ML-r²SCAN+rVV10 with HSE06 band edges gives P4/nmm BaHfN2(001)/I4/mmm Bi2O2Te(103) a valence offset (film less substrate) of 0.03 eV.
ML-DFT-r2SCAN predicts that FN2Na2 (I-4) has a hole mass of 6.0 m_e.
ML-r²SCAN with HSE06 band edges predicts that the Ru2Si/InAlAs2(001) interface (remark: this method failed a lab check) has an electron barrier of 0.57 eV.
ML-DFT-r2SCAN gives Sn and Hf on each other's sites in HfSn7O16 (Immm) (charge: 0) an energy to exchange two nearby atoms of -0.09 eV.
ML-DFT-r2SCAN predicts that the Ca5Au3/Ge(111) interface has an interface energy of -0.14 J/m².
ML-DFT-r2SCAN predicts that crystalline HfWC2 deposited on amorphous HfSiO4, with 4.5 O/nm² at the interface (remark: a learned potential made the glass) has a unrelaxed work of separation of 1.99 J/m².
ML-DFT-r2SCAN predicts that the (100) surface of ZrO2 (C2/m) has an ionization energy of 7.61 eV.
ML-DFT-r2SCAN predicts that GaMnPdRh (I-4m2) has an estimated band gap of 0.00 eV.